Neural-network predictions for materials that may not exist (not simulated directly):

crystal & space group & system & theory & remark & formation energy with Fermi level at valence band top (charge -1) [eV] \\
\hline
AgMg$_2$BiS$_4$ & I$\bar{4}$2m & bismuth monovacancy, in the growth that favours it most & ML-r2SCAN+rVV10 with HSE06 band edges & further charges may be stable & 3.1 \\
K8ZrTe3O13 & P-1 & Ba on K's site, in the growth that favours it most & ML-r2SCAN with HSE06 band edges & further charges may be stable & 4.2 \\